Properties predicted by machine learning for materials that may not exist (not first-principles results)

* Zr₅Ge₃/Ga₂AsSb(001) interface: ML-DFT (r2SCAN) interface energy 0.14 J/m²
* Mg₂Y/CdS(101̄0) interface: ML-DFT (r2SCAN) interface energy -2.17 J/m²
* NiBi2 on 4H-SiC(000-1): ML-DFT (r2SCAN) interface energy 1.06 J/m²
* Zr₅Si₃/3C-SiC(110) interface: ML-DFT (r2SCAN) interface energy 2.10 J/m²